compound & theory & remark & static dielectric constant \\
\hline
Al0.77Y0.16Nb0.07Ox glass & ML-DFT-r2SCAN & a learned potential made the glass & 11.3 \\
amorphous Ti40Sr30Hf30 oxide & ML-DFT-r2SCAN & a learned potential made the glass & 18.1 \\
Al0.55Si0.16Y0.14Ba0.15O1.5 glass & ML-DFT-r2SCAN & a learned potential made the glass & 9.7 \\
Hf0.56Mg0.18Al0.15Nb0.11O1.8 glass & ML-DFT-r2SCAN & a learned potential made the glass & 17.3 \\
Ge0.67In0.29Al0.04O1.83 glass & ML-DFT-r2SCAN & a learned potential made the glass & 9.7 \\
TiSiOx glass (Ti:Si = 86:14) & ML-DFT-r2SCAN & a learned potential made the glass & 23.8 \\
Zn0.62Si0.26W0.12O1.5 glass & ML-DFT-r2SCAN & a learned potential made the glass & 9.9 \\
amorphous Al40P36Na24 oxide & ML-DFT-r2SCAN & a learned potential made the glass & 5.77 \\